Machine-learning estimates, not calculations

compound, system, theory, result
baddeleyite-type hafnium(IV) oxide, Lu-on-Hf substitution adjacent to Na in an interstitial position (Lu_Hf–Na_i), ML-predicted HSE06, binding energy Eb (isolated defects minus complex) for neutral pair from neutral constituents 5.35 eV
4H-carborundum, F-on-C substitution adjacent to Na in an interstitial position (F_C–Na_i), ML-estimated HSE06, binding energy Eb (isolated defects minus complex) for F_C^{+2} + Na_i^{+1} -> (F_C–Na_i)^{+3} -0.34 eV